Rough figures, taken from calculations and perturbed at random

Within approximate HSE06 hybrid DFT, a silicon–selenium defect pair (Si_i–Se_Si) in diamond cubic silicon (remark: Se_Si–Si_i(0) has rearranged away from the named sites) is found to have a pair binding energy (positive if bound) for Se_Si^{×} + Si_i^{×} -> (Se_Si-Si_i)^{×} of 3.1 eV.
Within approximate HSE06 hybrid DFT, a titanium–hafnium defect pair (Ti_Al–Hf_Al) in 2H-aluminum nitride is found to have a pair binding energy (positive if bound) for neutral pair from neutral constituents of 1.4 eV.